orthorhombic Cu3Sn(100)/cubic ZnS(110) junction
functional: ML-r2SCAN+rVV10
remark: this method failed a lab check
work of separation per unit area: 0.68 J/m²

melt-quenched amorphous ZrCaGeOx (Zr:Ca:Ge = 72:20:8)
functional: ML-r2SCAN+rVV10
remark: a learned potential made the glass
formation energy per atom (E_form): -3.47 eV/atom

La in W at 550 K
functional: ML-DFT-r2SCAN
ΔG_seg (bulk → GB): -2.70 eV

amorphous Ta63As37 oxynitride with 12% N
functional: ML-DFT-r2SCAN
remark: a learned potential made the glass
formation energy per atom (ΔEf): -2.35 eV/atom

La3Y13O24 (lanthanum yttrium oxide) (C2), (101) facet
functional: ML-DFT-r2SCAN
surface energy per unit area: 1.06 J/m²

Ca2PdGa intermetallic (R3m), (10-14) facet
functional: ML-r2SCAN+rVV10
surface energy per unit area: 0.67 J/m²

Y2Hf2O5S2 (P-1)
functional: ML-DFT-r2SCAN
elastic shear modulus: 66 GPa

PbO (Pmn21)
functional: ML-DFT-r2SCAN
high-frequency dielectric constant ε∞ (r2SCAN): 6.34